Machine-learning estimates, not calculations

hexagonal gallium nitride, Be-Ga pair (Be_{i}–Ga_{i}) by estimated HSE (remark: shallow levels aren't counted) → (5+/3+) defect level above the top of the valence band 1.27 eV